Q: What does ML-DFT (r2SCAN) give for orthorhombic Al₂InYO₆ (space group Pmn2₁, No. 31)?
A: The mean electron mass is 0.42 electron masses.

Task: estimate the ML-hybrid DFT (HSE06) result for N on the O site in orthorhombic ZnMgO₂ (space group Pmc2₁, No. 26) (remark: further charges may be stable).
Answer: transition level above valence band (0/-1) 2.32 eV

Q: What does ML-DFT (r2SCAN) give for monoclinic CsAuI₄O₁₂ (space group C2/m, No. 12) (remark: without LO-TO splitting)?
A: The top optical phonon is 850 cm⁻¹.

Task: estimate the ML-r²SCAN+rVV10 result for the CdBr₂(0001) (P6₃mc) [4H polytype]/La₃TaO₇(110) (Cmcm) interface (remark: this method failed a lab check).
Answer: work of separation 0.27 J/m²